Output of a DFT surrogate for known or invented materials (not calculations)

With ML-r2SCAN, we obtain for orthorhombic intermetallic Sc2Ni3Pt3 in Pmmm, no. 47 a λ at the reflectance dip of 580 nm.
With ML-r2SCAN, we obtain for Sc2Ir5Si2B in P1 a ρ_calc of 13 g/cm3.